Neural-network predictions (not first-principles results)

crystal  symmetry  case  method  remark  result
orthorhombic CaMgSnSiP4  C222, orthorhombic  -  ML-r2SCAN+rVV10  -  mean lattice thermal conductivity with one isotope of each element at 300 K by the Boltzmann equation in r2SCAN 2.9 W/(m K)
SiO2(101) [P4_12_12] deposited on GaGeTe(0001) [R-3m]  -  -  ML-r2SCAN+rVV10 with HSE06 band edges  -  valence offset (film less substrate) -4.1 eV
tetragonal lead molybdate  I4_1/a, tetragonal  -  ML-r2SCANh  -  static dielectric constant 28
interface of InGaAs (62.5% In) with AlGaSb (12.5% Al), pseudomorphic on InAs(001)  -  -  ML-HSE06+SOC  this method failed a lab check  electron barrier from the first layer into the second 1.0 eV
Sr-terminated SrSnO3(010) (orthorhombic perovskite type) covered by Ca(111)  -  -  ML-r2SCAN+rVV10  this method failed a lab check  work of separation 1.3 J/m²
fcc gold  -  dilute In impurity  ML-r²SCAN  -  heat of solution from its element -0.6 eV
hexagonal intermetallic CaNiCu4  P-6m2, hexagonal  -  ML-r²SCAN  -  bulk modulus 114 GPa
orthorhombic TaSeS2  Pmm2, orthorhombic  -  ML-r2SCAN+rVV10  -  plasma frequency 3.6 eV
amorphous In19.2Al16.1Sn3.9O60.8  -  -  ML-r²SCAN  a learned potential made the glass  static dielectric constant 13
TbMg(100) [Pm-3m] on SrZrO3(100) [Pm-3m]  -  -  ML-r2SCAN+rVV10  this method failed a lab check  work of separation 2.1 J/m²
cubic PoTe3S6  I-43m, cubic  (110) surface plane  ML-BEEF-vdW, on RPBE's structures  -  adsorption energy of N by BEEF-vdW 1.5 eV
CoGa3 on AlGaN2(0001)  -  -  ML-r2SCAN with HSE06 band edges  this method failed a lab check  electron barrier 1.7 eV
GaBe/amorphous SiO2 gate stack  -  -  ML-r²SCAN  a learned potential made the glass  unrelaxed work of separation 0.6 J/m²
triclinic Cd2Ga4Si13As4P8  P1, triclinic  missing Cd atom (VCd), optimal growth conditions for forming the defect  ML-r2SCAN with HSE06 band edges  further charges may be stable  formation energy with Fermi level in mid gap 1.2 eV
tetragonal barium lead selenide (BaPbSe2)  P-4, tetragonal  -  ML-r²SCAN  -  electronic permittivity by r2SCAN 7.9
Ti8Ni13Ge3C5  P63/mmc  neutral Ge vacancy, Ge-rich  ML-r²SCAN  -  formation energy 2.2 eV